monoclinic Ni$_3$MgPt (No. 12); ML-DFT-HSE06; estimated band gap E$_g$ 0.00 eV
Tl2Ge2Se5 (C2/c); ML-r²SCAN+rVV10; hole mass 1.21 m_0
tetragonal SrCa$_2$Co (No. 77); ML-DFT-r2SCAN; plasma frequency 1.77 eV
rhombohedral Sc$_2$B (No. 166), (01-12) surface plane; ML-DFT-r2SCAN; vacuum work function 3.03 eV
hexagonal LuNb$_4$O$_8$ (No. 187), (11-20) surface plane; ML-DFT-r2SCAN; surface energy per unit area 1.52 J/m2
amorphous N51Nb49 oxide; ML-r²SCAN+rVV10 (remark: a learned potential made the glass); Young's modulus 54 GPa
Pnma SrCaSi(001) on R-3m CuInO2(11-20); ML-r²SCAN+rVV10 with HSE06 band edges; VBM of SrCaSi relative to CuInO$_2$ 1.46 eV
La5ScNi11SbP6 (C2/m); ML-DFT-r2SCAN; formation energy -0.97 eV/atom
rhombohedral CsY$_8$Pd$_2$Sn$_2$As$_5$Te$_2$ (No. 166); ML-r²SCAN+rVV10; modulus of elasticity in shear 33.4 GPa
film of Ta$_5$N$_6$(0001) on InSe(0001) [P6$_3$/mmc]; ML-r²SCAN+rVV10 with HSE06 band edges (remark: this method failed a lab check); n-type Schottky barrier height 0.38 eV
orthorhombic Ba$_2$SiS$_4$ (No. 62); ML-r²SCAN and r²SCAN+rVV10; high-frequency dielectric constant ε$_∞$ 4.69
R3m KBrO3(11-20) on P42/mnm TiO2(100); ML-r²SCAN+rVV10 (remark: this method failed a lab check); W$_{sep}$ 0.60 J/m2
AlTa7O19 (P-6c2), Ta and Al on each other's sites, charge: 0; ML-DFT-r2SCAN; E$_f$ (close antisite pair) 1.00 eV
amorphous Fe83Cu12Si5; ML-DFT-r2SCAN (remark: a learned potential made the glass; the modulus is about 15% above a fully relaxed glass's); Young's modulus 142 GPa
trigonal Sr$_3$Ga$_3$SbSi$_2$O$_{14}$ (No. 150), fluorine replacing oxygen, in the growth that favours it most; ML-r²SCAN with HSE06 band edges (remark: further charges may be stable); E$_{form}$ (E$_F$ at midgap) 0.37 eV
orthorhombic Na$_2$B$_2$Se$_5$ (No. 63), (130) surface plane; ML-r²SCAN+rVV10; IP 5.26 eV